Estimates, from a fitted model

For each compound: ML-estimated fusion temperature [kelvin]; ML-estimated volume per atom [Å³]; ML-estimated highest zone-center phonon frequency [cm^-1]; ML-estimated volume modulus [GPa]; ML-estimated coefficient of linear thermal expansion [10⁻⁶ K⁻¹]
Tc3I7 is 710 35.0 260 13.9 28
As9BiTe6 is 740 26.3 210 45.1 16
Cu1.68Zn0.32 is 1200 12.14 250 132 17
SeF4 is 250 15.68 760 10.8 36
Ru8In9La26 is 1100 30.1 180 49.1 12
EuBr3 is 880 30.1 180 23.8 24
AgAlTeSe is 1100 26.6 350 50 6.8
Ba3Se4 is 1500 32.7 200 35.7 16
Nb2Li14P2O17 is 1400 9.43 940 78 21
ICoBr3 is 470 30.6 270 13.0 29
MgN is 1600 11.30 880 106 12
PbCo2Zr (Fm-3m, No. 225) is 1600 15.75 200 143 12
Cd2Si is 850 21.9 210 63 16
Bi2CdSe4 is 1000 27.9 180 45.5 14
Fe2.41Al0.342Mg0.018O4 is 1800 10.24 730 203 9
Fe2SbI3Br6 is 520 34.4 260 11.8 28